# A fitted model's guesses for materials that may not exist

| Crystal | Symmetry | System | Functional | Remark | Result |
|---|---|---|---|---|---|
| amorphous Si65Mg35 oxynitride with 39% N | - | - | ML-r²SCAN | a learned potential made the glass | predicted bandgap with tail states 3.3 eV |
| Ag2GeTeSe2 | Cmc21 | - | ML-HSE06+D3 | - | predicted band gap Eg 1.0 eV |
| Sc | P6/mmm | dilute Se solute | ML-r²SCAN | - | enthalpy of dissolution of the solute from its elemental form -2.2 eV |
| Lu3Ti5Cu4Rh2 | Pnma | - | ML-r²SCAN | - | free-carrier plasma frequency 1.8 eV |
| Au5H6Ir3Br | P-1 | - | ML-r²SCAN+rVV10 | - | formation energy per atom 0.1 eV/atom |
| Na3Ga3Te2S4 | C2/c | - | ML-HSE | - | predicted band gap Eg 2.9 eV |
| SrTbAgTe3 | Cmcm | Ag migration by the interstitial mechanism, charge: 1, path: the easiest | ML-r²SCAN+rVV10 on a learned potential's paths | - | migration barrier 0.6 eV |
| AlTaO4(010)/GaAs(100) heterostructure, fit 2 | - | - | ML-r²SCAN+rVV10 with HSE06 band edges | - | valence band discontinuity ΔEv (positive if higher in AlTaO4) -3.7 eV |
| melt-quenched amorphous As0.33Se0.3Te0.21Ge0.16 | - | - | ML-r²SCAN+D3 | a learned potential made the glass | ΔEf 0.0 eV/atom |
| Na2InAlTe4 | P42/m | - | ML-r²SCAN+rVV10 | - | me* 0.4 m0 |
| Cs2Y2PuS6 | C2/m | - | ML-r²SCAN+rVV10 | - | shear modulus G 19 GPa |
| β-AlxIn1−xGaO3 (x = 0.5)/β-Al0.25In0.5Ga1.25O3 heterojunction, pseudomorphic on β-Ga2O3(001) | - | - | an ML model of a dielectric-dependent hybrid + spin-orbit coupling | this method failed a lab check | conduction band discontinuity ΔEc (positive if higher in β-Al0.25In0.5Ga1.25O3) -0.2 eV |